| formula | method | remark | W_sep [J m⁻²] |
|---|---|---|---|
| SrAl2Se4 in bilayer form | ML-r2SCAN+rVV10 | this method failed a lab check | 0.262 |
| bilayer Ta2Se3 | ML-r2SCAN+rVV10 | this method failed a lab check | 0.356 |
| CrO2F2 in bilayer form | ML-r2SCAN+rVV10 | this method failed a lab check | 0.248 |
| PdSe3 in bilayer form | ML-r2SCAN+rVV10 | this method failed a lab check | 0.434 |
| MnTe2 in bilayer form | ML-r2SCAN+rVV10 | this method failed a lab check | 0.384 |
| SnAs2Se4 in bilayer form | ML-r2SCAN+rVV10 | this method failed a lab check | 0.329 |
| MnAs2Te4 in bilayer form | ML-r2SCAN+rVV10 | this method failed a lab check | 0.332 |
| SO2 in bilayer form | ML-r2SCAN+rVV10 | this method failed a lab check | 0.193 |